However they are worded, all statements below give machine-learned estimates of the named method's results, not calculations or measurements. Some random noise has been added.

The pairwise binding energy that ML-predicted HSE06 assigns to the nearest-neighbour configuration of one N atom in place of a host As atom and Au at a site normally held by Ga in GaAs (F-43m) (remark: all defects neutral) is 0.4 eV.
In ML-predicted r2SCAN, the relaxed adhesion energy (work per area to split the interface, minimized over which surface keeps the impurity) associated with the TiN(001)/ReB2(11-20) (rhenium diboride structure) interface with an amount of O equivalent to 0.29 ML (remark: not checked against measurements) is 1.3 J/m².
Using ML-predicted r2SCAN+rVV10, we find that the work of separation (relaxed separated slabs minus the joined interface, per unit area, with the impurity on its preferred side) for W(110) on tungsten carbide-type TaN(10-10) with 2/3 ML of C where the two meet (remark: this method has passed no lab check, and failed one on pairs that react) is 1.7 J/m².
Checked the ML-predicted HSE06 binding energy (drop in energy from two distant neutral defects to one neutral pair) for an extra W atom between lattice sites and a single S atom replacing O in adjacent positions in the rutile SnO2 lattice and got 0.2 eV.
We report the ML-predicted r2SCAN segregation energy per dopant atom for the Mg_Si substitutional defect at the junction of Rh3Se8 and Si(001) (remark: an idealized interface) as -4.12 eV.
System: the nearest-neighbour pair of the V_C defect and interstitial Au in 3C-SiC; functional: ML-predicted HSE06; pair dissociation energy (energy needed to split the neutral pair into isolated neutral defects): 7.19 eV.
Property: binding energy (neutral pair relative to its separate neutral parts, positive if bound); system: a complex of an empty O lattice site and a single P atom replacing Sr at nearest-neighbour separation in tetragonal SrTiO3; ML-predicted HSE06 value: about 0.4 eV.
Result for C on the Si sublattice at the interface between PtGe2 and Si(001) (remark: an idealized interface), ML-predicted r2SCAN level, segregation energy per atom (most stable interface position minus a position inside the semiconductor): -1.2 eV.
Going by ML-predicted r2SCAN, the interfacial work of separation (both surfaces relaxed, impurity retained by the one that binds it more strongly) for Sn(100) on rhombohedral trifluoride-type AlF3(01-12) with 0.30 ML of Cl between them (remark: not checked against measurements) should be 0.5 J/m².
For a system consisting of Pt at a site normally held by Cu and interstitial Sc side by side in Cu2O, the ML-predicted HSE06 pair binding strength (energy by which the neutral pair lies below its separate neutral constituents) is 1.28 eV.
If you need the dopant segregation energy (best interface site relative to the semiconductor interior, negative if the interface is preferred) for one Ni atom in an interstitial position where V2Ga5 meets SiGe(001) (remark: an idealized interface), ML-predicted r2SCAN gives about -1.2 eV.
The predicted pair binding energy for a defect pair in Si with Ni at an interstitial site next to substitutional Ca (remark: all defects neutral), using ML-predicted HSE06, is 2.4 eV.
For the pairing energy (isolated neutral defects minus neutral pair, positive if bound) for the Ca_Si substitutional defect immediately neighbouring a single Cl interstitial in Si, the ML-predicted HSE06 value is 2.5 eV.
For the nearest-neighbour configuration of a single S atom replacing O and Sb occupying one Zr site in ZrO2 (P21/c), we find the ML-predicted HSE06 neutral-state binding energy to be 0.90 eV.
In the ML-predicted HSE06 description of a pair of adjacent defects in WSe2 (P63/mmc) comprising interstitial Cu and the Bi_W substitutional defect, the association energy (energy released on pairing, with all species neutral) is 1.3 eV.
Method: ML-predicted r2SCAN; property: separation energy per unit area (after relaxation, impurity kept on the side that minimizes the energy); structure: the Au(001)/O-ended delafossite-type PtCoO2(0001) stack with an amount of Cl equivalent to 0.60 ML between the layers (remark: not checked against measurements); value: 0.0 J/m2.
